Estimated by a model fitted to DFT

| Formula | Theory | Work of separation W_sep [J/m^2] |
|---|---|---|
| Pm-3m CoAl (110) with a R-3c Zr3O (10-11) overlayer | surrogate r2SCAN+rVV10 | 3.25 |
| Pm-3m Fe4N(111) on P4/mmm MnPd(110) | surrogate r2SCAN+rVV10 | 3.59 |